Neural-network predictions for real and hypothetical materials (not simulated directly):

amorphous Ta49La34Se17 oxide | ML-DFT (r2SCAN) (remark: a learned potential made the glass) | form. energy -2.99 eV atom⁻¹
amorphous Sc48Pt31Si12Ta9 oxide | ML-DFT (r2SCAN) (remark: a learned potential made the glass) | form. energy -2.76 eV atom⁻¹
melt-quenched amorphous Al$_{0.52}$Si$_{0.44}$Sr$_{0.04}$O$_{1.7}$ | ML-DFT (r2SCAN) (remark: a learned potential made the glass) | form. energy -3.03 eV atom⁻¹
melt-quenched amorphous Ge$_{19}$Se$_{75}$Si$_{6}$ | ML-r2SCAN+D3 (remark: a learned potential made the glass) | form. energy -0.16 eV atom⁻¹
melt-quenched amorphous Si$_{0.58}$Al$_{0.42}$O$_{x}$N$_{y}$ (N/(N+O) = 0.18) | ML-DFT (r2SCAN) (remark: a learned potential made the glass) | form. energy -2.59 eV atom⁻¹
melt-quenched amorphous Si$_{0.79}$Ta$_{0.21}$O$_{x}$N$_{y}$ (N/(N+O) = 0.32) | ML-DFT (r2SCAN) (remark: a learned potential made the glass) | form. energy -2.21 eV atom⁻¹
melt-quenched amorphous As$_{50}$Ga$_{11}$S$_{39}$ | ML-r2SCAN+D3 (remark: a learned potential made the glass) | form. energy -0.16 eV atom⁻¹
melt-quenched amorphous Se$_{49}$Si$_{29}$Te$_{22}$ | ML-r2SCAN+D3 (remark: a learned potential made the glass) | form. energy -0.25 eV atom⁻¹
melt-quenched amorphous Mg$_{0.79}$Al$_{0.21}$O$_{1.105}$ | ML-DFT (r2SCAN) (remark: a learned potential made the glass) | form. energy -2.82 eV atom⁻¹
amorphous Si57Al43 oxide | ML-DFT (r2SCAN) (remark: a learned potential made the glass) | form. energy -2.97 eV atom⁻¹
amorphous Ge32Sb16S21Se31 | ML-r2SCAN+D3 (remark: a learned potential made the glass) | form. energy -0.13 eV atom⁻¹
amorphous As48Ta45Y7 oxide | ML-DFT (r2SCAN) (remark: a learned potential made the glass) | form. energy -2.51 eV atom⁻¹
melt-quenched amorphous Si$_{0.94}$Ta$_{0.06}$O$_{2.03}$ | ML-DFT (r2SCAN) (remark: a learned potential made the glass) | form. energy -2.92 eV atom⁻¹
amorphous Y54Si25Al21 oxide | ML-DFT (r2SCAN) (remark: a learned potential made the glass) | form. energy -3.45 eV atom⁻¹
amorphous Si43Ti33Y24 oxide | ML-DFT (r2SCAN) (remark: a learned potential made the glass) | form. energy -3.18 eV atom⁻¹
melt-quenched amorphous As$_{14}$Ga$_{5}$Te$_{81}$ | ML-r2SCAN+D3 (remark: a learned potential made the glass) | form. energy 0.08 eV atom⁻¹
amorphous silicon tantalum oxide (Ta/(Si+Ta) = 0.08) | ML-DFT (r2SCAN) (remark: a learned potential made the glass) | form. energy -2.92 eV atom⁻¹
amorphous As46Sb11Mg6Te37 | ML-r2SCAN+D3 (remark: a learned potential made the glass) | form. energy 0.02 eV atom⁻¹
amorphous Mg76Ta24 oxynitride with 29% N | ML-DFT (r2SCAN) (remark: a learned potential made the glass) | form. energy -2.28 eV atom⁻¹
amorphous Sn27As23Se50 | ML-r2SCAN+D3 (remark: a learned potential made the glass) | form. energy -0.15 eV atom⁻¹
melt-quenched amorphous Ge$_{19}$S$_{10}$Te$_{71}$ | ML-r2SCAN+D3 (remark: a learned potential made the glass) | form. energy 0.03 eV atom⁻¹
amorphous As50Y37La13 oxide | ML-DFT (r2SCAN) (remark: a learned potential made the glass) | form. energy -2.84 eV atom⁻¹
melt-quenched amorphous Si$_{0.81}$Al$_{0.19}$O$_{x}$N$_{y}$ (N/(N+O) = 0.19) | ML-DFT (r2SCAN) (remark: a learned potential made the glass) | form. energy -2.52 eV atom⁻¹
melt-quenched amorphous Si$_{0.54}$Sr$_{0.37}$Ti$_{0.09}$O$_{1.63}$ | ML-DFT (r2SCAN) (remark: a learned potential made the glass) | form. energy -3.12 eV atom⁻¹
melt-quenched amorphous Bi$_{29}$Ga$_{5}$Se$_{55}$Si$_{11}$ | ML-r2SCAN+D3 (remark: a learned potential made the glass) | form. energy -0.36 eV atom⁻¹
amorphous La67Si22Ta11 oxynitride with 40% N | ML-DFT (r2SCAN) (remark: a learned potential made the glass) | form. energy -2.57 eV atom⁻¹
amorphous As41Ge7Se24Te28 | ML-r2SCAN+D3 (remark: a learned potential made the glass) | form. energy 0.04 eV atom⁻¹
melt-quenched amorphous Al$_{13}$Ga$_{9}$Ge$_{12}$Te$_{66}$ | ML-r2SCAN+D3 (remark: a learned potential made the glass) | form. energy -0.14 eV atom⁻¹
melt-quenched amorphous Al$_{0.57}$Si$_{0.34}$La$_{0.09}$O$_{1.67}$ | ML-DFT (r2SCAN) (remark: a learned potential made the glass) | form. energy -3.11 eV atom⁻¹
melt-quenched amorphous As$_{20}$Ge$_{15}$Te$_{65}$ | ML-r2SCAN+D3 (remark: a learned potential made the glass) | form. energy 0.09 eV atom⁻¹
melt-quenched amorphous Si$_{0.44}$Y$_{0.27}$Mg$_{0.17}$Ti$_{0.12}$O$_{1.695}$ | ML-DFT (r2SCAN) (remark: a learned potential made the glass) | form. energy -3.21 eV atom⁻¹
melt-quenched amorphous As$_{39}$Si$_{18}$Te$_{43}$ | ML-r2SCAN+D3 (remark: a learned potential made the glass) | form. energy 0.07 eV atom⁻¹